BaPo(BO3)2 [#148], 300 K | ML-r2SCAN | isotopically pure lattice thermal conductivity: 1.98 W/(m K)
LiTaO2 [#194], 300 K | ML-r2SCAN | isotopically pure lattice thermal conductivity: 26.3 W/(m K)
MnBPO4(OH)2 [#154], 300 K | ML-r2SCAN+U | isotopically pure lattice thermal conductivity: 3.13 W/(m K)
Ca3La2UP6 [#12], 300 K | ML-r2SCAN+rVV10 | isotopically pure lattice thermal conductivity: 7.2 W/(m K)
zirconium(IV) carbonate [#60], 300 K | ML-r2SCAN+rVV10 | isotopically pure lattice thermal conductivity: 1.85 W/(m K)
Cs8MnZnBi4 [#166], temperature: 300 | ML-r2SCAN+rVV10 | Tr(κL)/3 of the isotopically pure material at room temperature (BTE, r2SCAN functional): 0.320 W/(m K)
C40H24N6O8Zn2 [P-1], temperature: 300 | ML-r2SCAN+rVV10 | Tr(κL)/3 of the isotopically pure material at room temperature (BTE, r2SCAN functional): 2.03 W/(m K)
magnesium orthosilicate [#74] | ML-r2SCAN | Tr(κL)/3 of the isotopically pure material at room temperature (BTE, r2SCAN functional): 20.9 W/(m K)
magnesium ditelluride [#58], temperature: 300 | ML-r2SCAN | Tr(κL)/3 of the isotopically pure material at room temperature (BTE, r2SCAN functional): 3.9 W/(m K)
UFBr2Cl [#12] | ML-r2SCAN+rVV10 | Tr(κL)/3 of the isotopically pure material at room temperature (BTE, r2SCAN functional): 1.55 W/(m K)
Cs4Mn2TiF12 [#141], 300 K | ML-r2SCAN+U | isotopically pure lattice thermal conductivity: 0.83 W/(m K)
Ag2CuTaS4 [#31], 300 K | ML-r2SCAN | isotopically pure lattice thermal conductivity: 0.55 W/(m K)
CsK3Sb2H2 [#69] | ML-r2SCAN+rVV10 | Tr(κL)/3 of the isotopically pure material at room temperature (BTE, r2SCAN functional): 0.65 W/(m K)
Ba3CaCe3ThAs8 [#166], 300 K | ML-r2SCAN+rVV10 | isotopically pure lattice thermal conductivity: 5.1 W/(m K)
LaLiOTe [#129], 300 K | ML-r2SCAN | isotopically pure lattice thermal conductivity: 5.6 W/(m K)
cadmium selenide [#186] | ML-r2SCAN+rVV10 | Tr(κL)/3 of the isotopically pure material at room temperature (BTE, r2SCAN functional): 5.2 W/(m K)